# Properties predicted by machine learning for known or invented materials (not calculations)

Calculations on LiNaIrF6 (C2/c) with ML-DFT (r2SCAN) yield a volume of 12 Å³ per atom.
With ML-DFT (r2SCAN), we obtain for Na3MnCr2O6 (P-1) a volume of 10 Å³ per atom.